- Sc(10-10)/monolayer MoSSe (S side down): ML-r2SCAN+rVV10 with HSE06 band edges (remark: this method failed a lab check) ΦBn 0.90 eV
- monolayer ZrS3 on TaC(100): ML-r2SCAN+rVV10 with HSE06 band edges (remark: this method failed a lab check) ΦBn 0.01 eV
- PdBi2/monolayer BiOBr: ML-r2SCAN+rVV10 with HSE06 band edges (remark: this method failed a lab check) ΦBn -0.44 eV
- Cr(100)/monolayer ZrS2: ML-r2SCAN+rVV10 with HSE06 band edges (remark: this method failed a lab check) ΦBn 0.74 eV
- Au(100)/monolayer PtS2: ML-r2SCAN+rVV10 with HSE06 band edges (remark: this method failed a lab check) ΦBn 0.91 eV
- Ru(10-10)/monolayer arsenene: ML-r2SCAN+rVV10 with HSE06 band edges (remark: this method failed a lab check) ΦBn 0.96 eV
- Ta(110)/monolayer GaSe: ML-r2SCAN+rVV10 with HSE06 band edges (remark: this method failed a lab check) ΦBn 1.61 eV
- Cu(111)/monolayer WS2: ML-r2SCAN+rVV10 with HSE06 band edges (remark: this method failed a lab check) ΦBn 0.56 eV
- monolayer Sb2Te3 on Pd(100): ML-r2SCAN+rVV10 with HSE06 band edges (remark: this method failed a lab check) ΦBn 0.03 eV
- Tl(0001)/monolayer Bi2Te3: ML-r2SCAN+rVV10 with HSE06 band edges (remark: this method failed a lab check) ΦBn -0.85 eV
- monolayer SnS2 on TaC(100): ML-r2SCAN+rVV10 with HSE06 band edges (remark: this method failed a lab check) ΦBn 0.14 eV